ML estimates for real and hypothetical materials.

We ran ML-HSE06 + SOC on ZnSe0.375Te0.625/MgS0.8125Se0.125Te0.0625 on InP(001) (remark: this method failed a lab check) and found that its VBO (ZnSe0.375Te0.625 relative to MgS0.8125Se0.125Te0.0625) is 1.4 eV. We ran ML-HSE06 + SOC on the interface of Hg0.1875Mg0.8125Se0.5625Te0.4375 with In0.0625Al0.9375As0.125Sb0.875, strained to GaSb (001) (remark: this method failed a lab check) and found that its VBO (Hg0.1875Mg0.8125Se0.5625Te0.4375 relative to In0.0625Al0.9375As0.125Sb0.875) is -1.1 eV. When the interface of ZnSTe (31.25% Te) with AlGaAs (18.75% Al), strained to In0.6875Ga0.3125P (001) is calculated with ML-HSE06 + SOC (remark: this method failed a lab check), the VBO (ZnS0.6875Te0.3125 relative to Al0.1875Ga0.8125As) is -0.5 eV. We ran ML-HSE06 + SOC on Cd0.25Mg0.75S0.875Se0.125/GaAs0.3125P0.4375Sb0.25 on Si0.71875Ge0.28125(001) (remark: this method failed a lab check) and found that its VBO (Cd0.25Mg0.75S0.875Se0.125 relative to GaAs0.3125P0.4375Sb0.25) is -2.2 eV.